Machine-learning estimates, not calculations

According to surrogate HSE, the complex formed by Be on the Hf site and Li on the Hf site in monoclinic hafnium dioxide [P21/c] (remark: shallow levels aren't counted) has a transition level above valence band (-1/-2) of 1.76 eV.

At the ML-estimated HSE level, Ca on Zr's site next to interstitial Cr in monoclinic ZrO2 [P21/c] (remark: shallow levels aren't counted) shows a transition level above valence band (-1/-2) of 4.42 eV.

According to ML-predicted HSE, the complex formed by Be on the Ga site and Nb on the Ga site in beta-gallia [C2/m] (remark: shallow levels aren't counted) has a transition level above valence band (+2/+1) of 0.33 eV.

At the ML-estimated HSE level, the complex formed by Be on the Al site and a vacant Al site in alpha-aluminium oxide [R-3c] (remark: shallow levels aren't counted) shows a transition level above valence band (+2/+1) of 0.7 eV.

At the ML-HSE level, the complex formed by Sr on the Ga site and a N self-interstitial in gallium(III) nitride (remark: shallow levels aren't counted) shows a transition level above valence band (-1/-2) of 3.17 eV.

At the ML-predicted HSE level, As on C's site next to In on Si's site in 4H-SiC [P63mc] (remark: shallow levels aren't counted) shows a transition level above valence band (+1/0) of 0.1 eV.

At the ML-estimated HSE level, the complex formed by As on the N site and an interstitial Cu atom in h-boron nitride (remark: shallow levels aren't counted) shows a transition level above valence band (0/-1) of 4.49 eV.

According to surrogate HSE, Mg on Si's site next to interstitial vanadium (V, which isn't a vacancy) in α-quartz SiO2 [P3221] (remark: shallow levels aren't counted) has a transition level above valence band (+2/+1) of 0.7 eV.

At the ML-HSE level, the complex formed by Sc on the Zr site and a vacant Zr site in monoclinic ordered Hf0.5Zr0.5O2 [Pc] (ordered alloy phase) (remark: shallow levels aren't counted) shows a transition level above valence band (-2/-3) of 1.89 eV.

At the ML-HSE level, the complex formed by a vacant O site and an interstitial C atom in hexagonal lanthanum(III) oxide (remark: shallow levels aren't counted) shows a transition level above valence band (+2/0) of 3 eV.

At the ML-HSE level, Nb on Al's site next to Ta on Al's site in wurtzite AlN [P63mc] (remark: shallow levels aren't counted) shows a transition level above valence band (+4/+3) of 1.92 eV.

According to ML-estimated HSE, Be on In's site next to In on O's site in bixbyite In2O3 [Ia-3] (remark: shallow levels aren't counted) has a transition level above valence band (+2/0) of 2.45 eV.

At the estimated HSE level, the complex formed by Li on the Ga site and Sn on the In site in monoclinic indium gallium zinc oxide [P2/m] (ordered alloy phase) (remark: shallow levels aren't counted) shows a transition level above valence band (+1/0) of 0.48 eV.

According to ML-predicted HSE, S on As's site next to interstitial As in zinc-blende GaAs [F-43m] (remark: shallow levels aren't counted) has a transition level above valence band (+2/+1) of 0.24 eV.

At the surrogate HSE level, the complex formed by an interstitial Ni atom and an interstitial Ni atom in rutile germanium oxide [P42/mnm] (remark: shallow levels aren't counted) shows a transition level above valence band (+2/+1) of 2.53 eV.

At the ML-HSE level, the complex formed by Mn on the Mo site and O on the S site in molybdenite (molybdenum(IV) sulfide) [P63/mmc] (remark: shallow levels aren't counted) shows a transition level above valence band (+1/0) of 0.28 eV.